Machine-learning estimates, not calculations

crystal & symmetry & system & method & result \\
\hline
monoclinic ZrO2 & P21/c & Sr on Zr's site next to Ta on Zr's site & estimated DFT-HSE06 & binding energy ((Sr$_\text{Zr}$–Ta$_\text{Zr}$)′′ formed from Sr$_\text{Zr}$′′ + Ta$_\text{Zr}^{×}$, > 0 is attractive) 0.13 eV \\
bixbyite In2O3 & Ia-3 & Ca on In's site next to interstitial Cu & ML-predicted DFT-HSE06 & binding energy ((Ca$_\text{In}$–Cu$_\text{i}$)$^{••}$ formed from Ca$_\text{In}^{×}$ + Cu$_\text{i}^{••}$, > 0 is attractive) 1.25 eV \\